Rough figures, taken from calculations and perturbed at random

Calculations on interstitial F next to interstitial H in monoclinic HfO2 in P21/c with approximate HSE06 hybrid DFT (remark: F_i–H_i can rearrange into a lower defect; the host may rearrange around F_i(0); F_i can rearrange into a lower defect) yield an association energy (positive if bound) for neutral defects of 4.52 eV.

With approximate HSE06 hybrid DFT, we obtain for the Ge$_{\mathrm{Si}}$-Va$_{\mathrm{Si}}$ associate in 4H-carborundum in P6$_3$mc (remark: Ge_Si–v_Si can rearrange into a lower defect; v_Si can rearrange into a lower defect) an association energy (positive if bound) for Ge$_{\mathrm{Si}}^{×}$ + Va$_{\mathrm{Si}}$′′′ ⇌ (Ge$_{\mathrm{Si}}$–Va$_{\mathrm{Si}}$)′′′ of 0.09 eV.